{"formula": "CaPt4Al3", "sg": "R-3m, No. 166", "xc": "ML-r2SCAN meta-GGA", "minimum plasma frequency [eV]": 3.82}